Estimates for ideal, clean interfaces

| compound | method | remark | ideal work of separation (W_sep) [J/m^2] |
|---|---|---|---|
| Na3OCl(110) covered by BaS(100) | estimated r²SCAN+rVV10 | - | 0.45 |
| Nb2GaC(10-10) covered by ScPt(110) | estimated r²SCAN+rVV10 | - | 2.58 |
| CuGaS2(110) covered by BeSe(110) | estimated r²SCAN+rVV10 | - | 1.4 |
| YB2(10-11) covered by Ho(0001) | estimated r²SCAN+rVV10 | - | 2.67 |
| Pbca ZnAs(100) on P-3m1 La2O3(01-11) | estimated r²SCAN+rVV10 | - | 0.72 |
| Ba3MgNb2O9(0001) covered by SrBiO3(011) | estimated r²SCAN+rVV10 | - | 2 |
| MoN(10-10) covered by ScSb(100) | estimated r²SCAN+rVV10 | - | 1.88 |
| SrPd5(11-21) covered by FePt(101) | estimated r²SCAN+rVV10 | - | 2.86 |
| Pt5Se4(001) covered by ZrW2(110) | estimated r²SCAN+rVV10 | - | 3.19 |
| NaI(100) covered by PbClF(001) | estimated r²SCAN+rVV10 | - | 0.2 |
| WC(10-11) covered by monoclinic MoO2(010) | estimated r²SCAN+rVV10 | - | 2.9 |
| YPt3(111) covered by WC(10-11) | estimated r²SCAN+rVV10 | - | 3.79 |
| HfGeTe4(010) covered by CaF2(110) | estimated r²SCAN+rVV10 | - | 0.19 |
| AgTcO4(101) covered by WB2(0001) | estimated r²SCAN+rVV10 | this method failed a lab check: work of separation | 3.51 |
| Ba2ZnBi2(110) covered by Ge2Sb2Te5(0001) | estimated r²SCAN+rVV10 | - | 0.46 |
| MgI2(0001) covered by Ta(110) | estimated r²SCAN+rVV10 | this method failed a lab check: work of separation | 0.29 |
| Ni2In3(01-11) covered by TiW(111) [bcc (111)] | estimated r²SCAN+rVV10 | - | 3.13 |
| Sc2C(0001) covered by TiGe2(111) | estimated r²SCAN+rVV10 | - | 2.88 |
| Bi2O3(010) covered by PdCoO2(0001) | estimated r²SCAN+rVV10 | this method failed a lab check: work of separation | 1.36 |
| Y2BiO2(101) covered by Zr3AlN(001) | estimated r²SCAN+rVV10 | - | 1.85 |
| tetragonal PbTiO3(210) covered by ZrS(001) | estimated r²SCAN+rVV10 | this method failed a lab check: work of separation | 1.19 |
| MgF2(100) covered by TaTe2(20-1) | estimated r²SCAN+rVV10 | this method failed a lab check: work of separation | 0.21 |
| TiO2(100) [P42/mnm] covered by TiAlN2(001) [rock salt (100)] | estimated r²SCAN+rVV10 | this method failed a lab check: work of separation | 2.38 |
| Fd-3m LaMg2(110) on Fm-3m Au(110) | estimated r²SCAN+rVV10 | - | 3.25 |